Machine-learning estimates:

Sm3GdNb4O16 [P21/m] (temp. 300 K) was studied in ML-r2SCAN meta-GGA, where its isotopically pure lattice thermal conductivity equals 3.4 W/(m K). (PO2)NbF6(131) surface [Cmmm] was studied in ML-r2SCAN+rVV10, where its ionization energy equals 9.66 eV. amorphous Ca42Sb20Se18S20 was studied in ML-r2SCAN+rVV10 (remark: a learned potential made the glass), where its Young's modulus equals 39.3 GPa. Within ML-r2SCAN+rVV10, Tl3YS3 [P21/m] is found to have a bulk modulus of 26.0 GPa.